Approximate values from a learned model for known or invented materials (not simulated directly):

cubic VH2(111)/cubic CdS(110) interface / ML-r2SCAN+rVV10 with HSE06 band edges (remark: this method failed a lab check) / electron barrier 0.11 eV